# Surrogate-model predictions for real and hypothetical materials

2L-TiTeS was studied in ML-r2SCAN+rVV10 (remark: this method failed a lab check), where its work of separation equals 0.319 J/m².
2L-FeAgP2Te6 was studied in ML-r2SCAN+rVV10 (remark: this method failed a lab check), where its work of separation equals 0.304 J/m².
2L-AuOCl was studied in ML-r2SCAN+rVV10 (remark: this method failed a lab check), where its work of separation equals 0.257 J/m².
Within ML-r2SCAN+rVV10, 2L-Zr2AsTe2 (remark: this method failed a lab check) is found to have a work of separation of 0.359 J/m².
Within ML-r2SCAN+rVV10, 2L-Hg5S2I6 (remark: this method failed a lab check) is found to have a work of separation of 0.273 J/m².
2L-TaTe4Cl was studied in ML-r2SCAN+rVV10 (remark: this method failed a lab check), where its work of separation equals 0.308 J/m².
2L-CrSbS4 was studied in ML-r2SCAN+rVV10 (remark: this method failed a lab check), where its work of separation equals 0.272 J/m².
Within ML-r2SCAN+rVV10, bilayer Zr2PS2 (remark: this method failed a lab check) is found to have a work of separation of 0.327 J/m².
Within ML-r2SCAN+rVV10, 2L-SnSiTe (remark: this method failed a lab check) is found to have a work of separation of 0.329 J/m².
Within ML-r2SCAN+rVV10, 2L-PtBi2S4 (remark: this method failed a lab check) is found to have a work of separation of 0.393 J/m².
2L-ThTe2 was studied in ML-r2SCAN+rVV10 (remark: this method failed a lab check), where its work of separation equals 0.255 J/m².
2L-MoCdTeO6 was studied in ML-r2SCAN+rVV10 (remark: this method failed a lab check), where its work of separation equals 0.552 J/m².
2L-La2SiAsTe2 was studied in ML-r2SCAN+rVV10 (remark: this method failed a lab check), where its work of separation equals 0.319 J/m².
Within ML-r2SCAN+rVV10, 2L-InSiSe3 (remark: this method failed a lab check) is found to have a work of separation of 0.251 J/m².
bilayer Ge2PS2 was studied in ML-r2SCAN+rVV10 (remark: this method failed a lab check), where its work of separation equals 0.282 J/m².
bilayer MgSbI3 was studied in ML-r2SCAN+rVV10 (remark: this method failed a lab check), where its work of separation equals 0.191 J/m².